Estimates, from a fitted model

For each compound: ML-estimated volume per atom [Å^3]; ML-estimated Debye θ [K]; ML-estimated bulk modulus [gigapascals]
Ce₂S₂Cl₄O₉, 19.4 217 23.6
RbHP2WO9, 14.2 316 32.0
RuSbTe2O8, 13.4 340 65
K₃NaSb₂O₆F₂, 15.6 345 53
HgSe₄SiSr, 27 188 38.0
NiPO₃, 10.9 492 94
Rb₃Er₂Cl₉, 31 176 18.8
Na6NiBr8, 27 196 19.7
La₇Co₃ [P6₃mc], 29 157 32.2
Cs₆Na₂Al₂W₄S₁₉, 29 164 16.8
Pr₂Te₄O₁₅, 13.3 391 111
Sr₃Ga₂RuO₉ [R3m], 12.2 425 152
Sr₃Sn₂P₄, 27 285 48.5
VCo₂HO₅, 10.9 419 91
ErCu2B2C, 11.3 399 156
KDyZn5SeS6, 22 272 52
ZrSe, 19.9 354 118
Pr4In8Ni7, 20 229 85
Ba₃H₉C₁₈Se₃N₉O₁₆, 12.3 257 19.0
H₉Ge₅AuNBr₃, 17.0 162 13.2
CeH₁₂Se₂NO₁₂, 10.4 299 25.6
Pb₀.₉Fe₀.₀₇Nb₁.₉₃Ti₀.₁Ta₀.₀₁O₆, 13.4 368 118
CuHgOBr, 21 139 39.2
SrNaBi, 33 194 30.8
MgLiH₃C₅N₈O₂, 11.0 402 29.8
NaGd(PS₃)₂, 22 245 34.9
Dy₇InMg₄Ge₁₂, 21 294 77
C₄H₆OP₄, 13.2 229 8.3
Gd₂Ta, 27 188 58
Ga₃C₂O₈, 10.2 517 97
GdAuSeO, 18.7 196 81
Rb₂Mg₂(MoO₄)₃ [P2₁3], 16.9 301 34.9